amorphous Si21Se67S12 by ML-r2SCAN+D3 (remark: a learned potential made the glass) -> form. energy -0.24 eV atom⁻¹